Estimates, from a fitted model

# ML-estimated lattice constant a [Å]; ML-estimated Debye temperature [K]; ML-estimated highest zone-center phonon frequency [wavenumbers]
Ti(SnS₂)₂ (P4₂/mbc, tetragonal) 8.04 239 351
CaCo₂Ti₂O₈ (I4₁cd, tetragonal) 6.65 558 779
Pr₂MgSi₂ (P4/mbm, tetragonal) 7.45 351 332
BaLi₀.₇₇Ag₀.₂₃P (P6₃/mmc, hexagonal) 4.987 278 390
Cr0.6Ru0.4 (Im-3m) 4.008 450 286
Eu₈Ni₅.₀₆Si₇.₄₆Ge₂₆.₂₀₈C₆.₅₅₂Sn₀.₆ (Pm3̄n, cubic) 7.88 314 528
Ru₂As (P4/nmm, tetragonal) 6.182 336 297
BaGeFe (P4/nmm) 4.318 193 252
MnO4Au2 (I41/acd) 8.85 274 704
In₂Cd (I4/mmm, tetragonal) 3.942 133 110
NbOsAsO (P4/nmm, tetragonal) 4.192 285 533
YbCr₄Ni₃O₁₂ (Pn3̄, cubic) 8.05 573 704
GdNi₂Cd₂ (I4/mmm, tetragonal) 4.738 226 226
HoRhZn (P-62m) 6.95 229 210
Nb₀.₇Ta₀.₃SeF₉ (R3, rhombohedral) 9.76 188 818
Zn₀.₀₄Ni₁.₉₆Mo₃O₈ (P6₃mc, hexagonal) 5.600 434 814
NiFe₂S₄ (Fd3̄m, cubic) 9.37 368 376
Re₀.₆W₀.₄O₃ (Pm3̄m, cubic) 4.469 372 911
ZrPd₂Nb₂ (I4/mmm, tetragonal) 3.320 239 239
Be13Nb (Fm-3c) 8.40 999 874
CsPF6 (Pa-3) 8.60 171 868
Ba₆Al₅N (R3̄c, rhombohedral) 8.18 185 400
AlC2N (F-43m) 3.898 1339 1013
Pr15Br8N25 (R-3c) 5.511 300 978